Li2CdSnS4 (lithium cadmium tin sulfide) (I-42m, tetragonal) / ML-r2SCAN+rVV10 / hole mass: 1.19 m_e
LiCd2AuS4 (lithium cadmium gold sulfide) (Cmmm, orthorhombic) / ML-r2SCAN+rVV10 / hole mass: 0.68 m_e
Sr2GaPTe5 (Cmc21) / ML-r2SCAN+rVV10 / hole mass: 0.61 m_e
Pb2In3CrO8 (R-3m) / ML-r2SCAN+U / hole mass: 3.20 m_e
UTa3O10 (uranium tantalum oxide) (Fddd, orthorhombic) / ML-r2SCAN+U / hole mass: 29.1 m_e
RbLi2VS4 (rubidium lithium vanadium sulfide) (Ama2, orthorhombic) / ML-r2SCAN+rVV10 / hole mass: 1.62 m_e
Sr3Ga2As4 (strontium gallium arsenide) (C2/c, monoclinic) / ML-r2SCAN+rVV10 / hole mass: 0.319 m_e
Ag2ScInS4 (silver scandium indium sulfide) (I-4, tetragonal) / ML-r2SCAN+rVV10 / hole mass: 2.30 m_e
C2H7N4O5AsZn (P21/c) / ML-r2SCAN+rVV10 / hole mass: 8.6 m_e
Na3Li3PbCl8 (R-3m) / ML-r2SCAN / hole mass: 2.00 m_e
Rb2NaSr2YTe7 (P21/c, monoclinic) / ML-r2SCAN+rVV10 / hole mass: 0.90 m_e
Bi3NbO5Cl4 (P21/m, monoclinic) / ML-r2SCAN+rVV10 / hole mass: 1.84 m_e
Fr4In2P4W2S15 (P-1) / ML-r2SCAN+rVV10 / hole mass: 6.3 m_e
Se2MoO6 (P-31m, trigonal) / ML-r2SCAN+U / hole mass: 1.17 m_e
K6Ba3Th3Se4S8 (C2, monoclinic) / ML-r2SCAN+rVV10 / hole mass: 2.80 m_e
HfZn8Pd3O16 (hafnium zinc palladium oxide) (P1, triclinic) / ML-r2SCAN / hole mass: 3.9 m_e
Rb3SiS3 (C2/m, monoclinic) / ML-r2SCAN+rVV10 / hole mass: 1.79 m_e
Na4GaAl2Si3O12Br (Cc, monoclinic) / ML-r2SCAN / hole mass: 18.7 m_e
AlPSe2S2 (P222) / ML-r2SCAN+rVV10 / hole mass: 1.53 m_e
MnNb2O6 (manganese niobium oxide) (C2/m, monoclinic) / ML-r2SCAN / hole mass: 9.1 m_e
AuGaTe2 (gold gallium telluride) (Cc, monoclinic) / ML-r2SCAN+rVV10 / hole mass: 0.44 m_e
CaP2O4 (P21/c, monoclinic) / ML-r2SCAN+rVV10 / hole mass: 2.44 m_e
La5C2Br9 (Pnma, orthorhombic) / ML-r2SCAN+rVV10 / hole mass: 7.4 m_e
LiTa3O5S3 (P-62m, hexagonal) / ML-r2SCAN / hole mass: 1.76 m_e